These calculated values have been blurred a little, so none is exact.

With the approximate r2SCAN+rVV10 with HSE06 band edges functional, the barrier height for electrons going from MoSe$_2$ to Mo$_{0.5}$W$_{0.5}$Te$_2$ for a Mo$_{0.5}$W$_{0.5}$Te$_2$/MoSe$_2$ van der Waals heterostructure works out to about 0.43 eV.
We report the approximate DFT (r2SCAN) E$_{mig}$ for 3D diffusion for Pd interstitial migration in titanium dioxide (I4$_1$/amd, anatase, q=+2) as 1.43 eV.
This section concerns Cd migration by the vacancy mechanism in ZnS (F-43m, zinc-blende, on Zn's site, paired with a vacancy of Zn, charge -2), whose highest transition state energy for dopant hopping in approximate hybrid DFT (HSE06) is 1.16 eV.
Approximate DFT (r2SCAN) puts the barrier height for holes going from Si$_{0.5}$Ge$_{0.5}$ to Si for the interface of Si0.5Ge0.5 on Si(110) (remark: the alloy is an ordered stand-in) at about 0.42 eV.
Using approximate DFT (r2SCAN), we find that the highest transition state energy for dopant hopping for diffusion of the $\mathrm{Be_{B}}$-$\mathrm{Va_{B}}$ complex in boron arsenide (F$\bar{4}$3m, zinc-blende, q=-4) (remark: The guest and the vacancy have formal charges of one sign, so they may repel, and be kept together only by the definition; In r2SCAN a form with the empty site further from the guest, or the host further rearranged, lies up to 0.3 eV below the lowest compact form; The r2SCAN search in 216 sites also met a path whose top is at only about 3.1 eV) is 2.16 eV.
Approximate r2SCAN+rVV10 with HSE06 band edges puts the barrier height for holes going from HfSSe to PdS$_2$ for a PdS$_2$/HfSSe van der Waals heterostructure (remark: this method failed a lab check: barrier for holes) at about 0.0 eV.
The short answer is that the approximate PBE0 binding energy (positive if bound) for ($\mathrm{Al_{Zr}}$-$\mathrm{Ge_{Zr}}$)$^{-}$ from $\mathrm{Al_{Zr}}^{-}$ + $\mathrm{Ge_{Zr}}^{0}$ for Al on Zr's site next to Ge on Zr's site in monoclinic ZrO2 (P21/c) is 0.27 eV.
The approximate hybrid DFT (HSE06) data give the E$_{mig}$ for 3D diffusion for Zr migration by the interstitial mechanism in MgO (Fm-3m, rock-salt, charge +2, unpaired electrons: 2) (remark: In r2SCAN a form with the displaced host atom further from the guest, or the host further rearranged, lies up to 0.6 eV below the lowest compact form; If the spin changes on the way, to 0 unpaired electrons, the barrier in r2SCAN could be as low as 0.55 eV; If the spin changes on the way, to 0 unpaired electrons, the barrier in HSE06 could be as low as 0.45 eV) as about 0.85 eV.
Our approximate DFT (r2SCAN) estimate of the (0/2+) charge transition level above the VBM for Ge on La's site next to Hf on La's site in hexagonal La2O3 (P-3m1) (remark: the host may rearrange around Ge_La–Hf_La(0)) is 2.48 eV.
